According to ML-r2SCAN+rVV10, tetragonal Rb$_3$NaInPo$_3$S$_2$ (I4/mcm, tetragonal) has a hole mass of 1.15 m_e.

According to ML-r2SCAN, monoclinic Sr$_3$La$_2$Zr$_2$O$_{10}$ (P2$_1$/m, monoclinic) has a hole mass of 4.5 m_e.

At the ML-r2SCAN, without spin-orbit coupling, averaged at 300 K, over all directions level, cubic Cu$_2$Zr$_3$O$_8$ (P4$_3$32, cubic) shows a mean hole mass of 10.9 mₑ.

At the ML-r2SCAN level, tetragonal Ba$_7$CaTi$_8$O$_{24}$ (I4mm, tetragonal) shows a hole mass of 1.58 m_e.

According to ML-r2SCAN, monoclinic Hf$_4$TeO$_{10}$ (P2/m, monoclinic) has a hole mass of 2.41 m_e.

At the ML-r2SCAN+rVV10 level, triclinic C$_{15}$H$_{14}$N$_2$OS$_2$ (P-1, triclinic) shows a hole mass of 8.1 m_e.

At the ML-r2SCAN level, cubic Tl$_2$Si$_2$O$_5$ (Fm-3, cubic) shows a hole mass of 4.0 m_e.

According to ML-r2SCAN, monoclinic Al$_3$O$_3$(PO$_4$) (C2, monoclinic) has a hole mass of 6.6 m_e.

At the ML-r2SCAN level, monoclinic MgP$_2$TeO$_8$ (P2$_1$/m, monoclinic) shows a hole mass of 3.2 m_e.

According to ML-r2SCAN, monoclinic Y$_2$Mg$_3$SbO$_6$F$_3$ (C2/m, monoclinic) has a hole mass of 2.44 m_e.

At the ML-HSE06 with spin-orbit coupling where it matters, averaged at 300 K level, monoclinic YBrCl$_2$ (C2/m, monoclinic) shows a mean hole mass in HSE06 of 1.99 mₑ.

According to ML-r2SCAN, orthorhombic SrCa$_3$Zn$_6$O$_{10}$ (Immm, orthorhombic) has a hole mass of 1.22 m_e.

At the ML-r2SCAN+rVV10 level, Ba3SrZr4O12 (I4/mmm) shows a hole mass of 2.56 m_e.

At the ML-r2SCAN level, cubic Ca$_3$Rh$_2$Si$_3$O$_{12}$ (Ia-3d, cubic) shows a hole mass of 5.1 m_e.

At the ML-r2SCAN+rVV10 level, CsKZrTe3O12 (P63) shows a hole mass of 5.1 m_e.

According to ML-r2SCAN, monoclinic Cs$_5$Cd$_5$As$_2$P$_9$O$_{35}$ (P2/c, monoclinic) has a hole mass of 11.9 m_e.

At the ML-r2SCAN+U level, tetragonal MgNiIr$_2$W$_3$O$_{14}$ (I-42m, tetragonal) shows a hole mass of 3.06 m_e.

At the ML-r2SCAN level, cubic Cs$_2$LiRu(CN)$_6$ (Fm-3m, cubic) shows a hole mass of 7.2 m_e.

At the ML-r2SCAN+rVV10 level, tetragonal Rb$_7$O$_2$ICl$_2$ (I4/mmm, tetragonal) shows a hole mass of 1.62 m_e.

At the ML-r2SCAN+rVV10 level, monoclinic C$_2$H$_4$CdIN$_5$ (P2$_1$/c, monoclinic) shows a hole mass of 4.4 m_e.

At the ML-r2SCAN level, orthorhombic BaPtAs$_2$O$_5$ (Pnma, orthorhombic) shows a hole mass of 2.69 m_e.

At the ML-r2SCAN+U level, Cr(OH)Cl2 (C2/c) shows a hole mass of 4.5 m_e.

According to ML-r2SCAN, Ba3CaRe2N6 (P-3m1) has a hole mass of 1.59 m_e.

At the ML-r2SCAN level, hexagonal Gd$_2$Be$_3$Al$_4$Pd$_2$O$_{16}$ (P6$_3$/m, hexagonal) shows a hole mass of 3.6 m_e.